These calculated values have been blurred a little, so none is exact

Within approximate HSE06, the H-Sn pair (H<sub>i</sub>–Sn<sub>Zn</sub>) in wurtzite zinc oxide (remark: Sn_Zn–H_i(+3) is lower with its parts further apart) is found to have a binding energy E<sub>b</sub> for Fermi energy at the valence band edge (isolated defects minus complex) of -0.84 eV.